# Estimates from a network trained on simulations for materials that may not exist (not first-principles results)

## BeMnO₅V (P2/c, no. 13)
ML-r²SCAN+U and HSE06 results
optical permittivity ε_opt: 5.09

## MoGaO₄F (P1, no. 1)
ML-r²SCAN results
optical permittivity ε_opt: 3.40